Estimated by a model fitted to DFT

wurtzite AlN, beryllium atom at an interstitial site paired with a nitrogen interstitial by ML-predicted HSE06 (remark: shallow levels aren't counted) → ε(+1/-1) above the valence band maximum 3.97 eV
monoclinic ZrO2 (P21/c), interstitial H atom in the first coordination shell of Sb substituting for Zr by ML-predicted HSE06 (remark: shallow levels aren't counted) → transition level above valence band (+2/0) 3.26 eV
monoclinic HfO2, extra Li atom between lattice sites next to substitutional Cu on the Hf site by estimated HSE06 (remark: shallow levels aren't counted) → transition level above valence band (0/-1) 1.66 eV
silicon, Mn_i defect and the Ti_Si substitutional defect side by side by ML-HSE06 (remark: shallow levels aren't counted) → ε(+1/0) referenced to the valence band edge 1.03 eV
Hf0.5Zr0.5O2 in hafnia's polar orthorhombic form, with Hf and Zr in alternate (001) planes, substitutional Ta on the Zr site immediately neighbouring Ti occupying one Zr site by surrogate HSE06 (remark: shallow levels aren't counted) → -2/-3 thermodynamic level (from VBM) 5.36 eV
zinc-blende InP, As on the P sublattice adjacent to the Ag_In substitutional defect by ML-predicted HSE06 (remark: shallow levels aren't counted) → -1/-2 ionization level above the VBM 0.69 eV
C (Fd-3m), Si on C's site next to vanadium (V, which isn't a vacancy) on C's site by ML-predicted HSE06 hybrid DFT (remark: shallow levels aren't counted) → transition level above valence band (0/-1) 3.92 eV
cubic BN, La on B's site next to Sn on B's site by ML-predicted HSE06 (remark: shallow levels aren't counted) → thermodynamic +1/-1 level above the valence band 4.97 eV
bixbyite In2O3, nearest-neighbour pair of Mo substituting for In and a single P atom replacing O by ML-estimated HSE06 (remark: shallow levels aren't counted) → transition level for +4/+2 relative to the VBM 0.76 eV
α-quartz SiO2 (P3221), 1NN complex of the Sn_Si substitutional defect with Br substituting for O by surrogate HSE06 (remark: shallow levels aren't counted) → thermodynamic charge transition level (+1/0) from the valence band 4.4 eV
wurtzite GaN (P63mc), F on N's site next to interstitial Ga by ML-HSE06 (remark: shallow levels aren't counted) → (+5/+3) level measured from the valence band maximum 0.61 eV
anatase TiO2, Mn at an interstitial site adjacent to an interstitial K atom by ML-HSE06 (remark: shallow levels aren't counted) → position of the +2/+1 level above the VBM 3.17 eV
4H-SiC, one F atom in an interstitial position and Ag occupying one C site on neighbouring sites by ML-predicted HSE06 (remark: shallow levels aren't counted) → transition level above valence band (+2/+1) 0.5 eV
corundum (Al2O3), Ca_Al-Li_Al complex by ML-estimated HSE06 (remark: shallow levels aren't counted) → transition level above valence band (-2/-3) 2.53 eV
In0.5Ga0.5As, with In and Ga in alternate (001) planes (the real alloy is mostly random), first-neighbour pair formed by the Zr_Ga substitutional defect and the F_As substitutional defect by ML-estimated HSE06 (remark: shallow levels aren't counted) → E(+1/0) − E_VBM 0.6 eV
cubic Y2O3 (Ia-3), Ge on Y's site next to Zn on Y's site by ML-predicted HSE06 (remark: shallow levels aren't counted) → energy of the 0/-2 transition above the valence band top 3.91 eV